a RuAl (110) coating on SrO-terminated SrTiO₃ (001) (cubic perovskite structure) was studied in ML-r²SCAN+rVV10 (remark: this method failed a lab check), where its work of adhesion (lesser of the work of separation and twice the metal surface energy) equals 0.96 J m⁻².
a Sn (100) coating on N-terminated Ta₂N (0001) (ε-Fe2N structure) was studied in ML-r²SCAN+rVV10 (remark: this method failed a lab check), where its work of adhesion (lesser of the work of separation and twice the metal surface energy) equals 0.95 J m⁻².
an Ir (111) coating on BaO (001) (rock salt structure) was studied in ML-r²SCAN+rVV10 (remark: this method failed a lab check), where its work of adhesion (lesser of the work of separation and twice the metal surface energy) equals 1.03 J m⁻².
a RuAl (110) coating on Nb-terminated Nb₂AlC (0001) (211 MAX structure) was studied in ML-r²SCAN+rVV10 (remark: this method failed a lab check), where its work of adhesion (lesser of the work of separation and twice the metal surface energy) equals 5.2 J m⁻².
a Zn (0001) coating on Ti-terminated Ti₅Si₃ (101̄1) (Mn5Si3 structure) was studied in ML-r²SCAN+rVV10 (remark: this method failed a lab check), where its work of adhesion (lesser of the work of separation and twice the metal surface energy) equals 1.15 J m⁻².
Within ML-r²SCAN+rVV10, a CuZn (110) coating on SnO (001) (litharge structure) (remark: this method failed a lab check) is found to have a work of adhesion (lesser of the work of separation and twice the metal surface energy) of 0.90 J m⁻².
Within ML-r²SCAN+rVV10, a TiAl (101) coating on CaWO₄ (001) (scheelite structure) (remark: this method failed a lab check) is found to have a work of adhesion (lesser of the work of separation and twice the metal surface energy) of 1.25 J m⁻².
Cd(0001) on HfO2(110) (polar orthorhombic hafnia structure) was studied in ML-r²SCAN+rVV10 (remark: this method failed a lab check), where its work of adhesion (lesser of the work of separation and twice the metal surface energy) equals 0.84 J m⁻².